| Formula | Space group | System | Method | Remark | Result |
|---|---|---|---|---|---|
| Co2VO4 (cobalt vanadium oxide) | P4122 | (110) surface | ML-r2SCAN | - | E_surf 1.1 J/m2 |
| CrSb in contact with HfO2 | - | - | ML-r2SCAN | a learned potential made the glass; this method failed a lab check | Φm,eff 4.4 eV |
| SrMg3(CO3)4 | R32 | at 300 K | ML-r2SCAN | - | isotopically pure lattice thermal conductivity 2.8 W m-1 K-1 |
| TmGa3AgAs3Se11 | P1 | (11-1) surface, from the bulk band edges | ML-HSE06 | 4f levels left out | valence band maximum below the vacuum level 6.1 eV |
| SrCuP2O7 | P21/c | - | ML-r²SCAN+U | - | estimated VBM–CBM gap 2.6 eV |
| distrontium silicide | Cmcm | - | ML-r2SCAN | - | shear modulus 18 GPa |
| Zr2SnO6 (zirconium tin oxide) | P-31m | (21-31) surface, from the bulk band edges | ML-HSE06 | - | valence band maximum below the vacuum level 8.3 eV |
| Na2LiCeBr6 (sodium lithium cerium bromide) | C2 | - | ML-HSE06 | - | estimated VBM–CBM gap 4.6 eV |
| chromium sulfide chloride | P21/c | - | ML-r²SCAN+rVV10 | - | lattice contribution to the thermal conductivity at room temperature (directional average, single isotope per element, r2SCAN + BTE) 11 W m-1 K-1 |
| film of tetragonal Ba2Nb5O9(001) on cubic HfO2(110) | - | - | ML-r²SCAN+rVV10 | this method failed a lab check | work of separation 1.6 J/m2 |
| Ba3BiRu2O9 | C2/c | (010) surface, from the bulk band edges | ML-HSE06 | - | valence band maximum below the vacuum level 3.9 eV |
| cubic RbI(110)/orthorhombic Bi2SiO5(100) heterojunction | - | - | ML-r²SCAN+rVV10 with HSE06 band edges | - | VBO (RbI − Bi2SiO5) 0.9 eV |
| amorphous Si74Mg26 oxide | - | - | ML-r²SCAN+rVV10 | a learned potential made the glass | Young's modulus 75 GPa |
| C9H7BrOS2 | P21/c | - | ML-r²SCAN+rVV10 | - | estimated VBM–CBM gap 2.5 eV |
| Li6LaHS8 | P21/m | - | ML-r2SCAN | - | E_f -1.2 eV per atom |
| Al0.6Hf0.4O1.7/InGaSb2 interface | - | - | ML-r²SCAN with hybrid band edges | a learned potential made the glass; this method failed a lab check | conduction-band offset ΔEc (Al0.6Hf0.4O1.7 minus InGaSb2) 3.2 eV |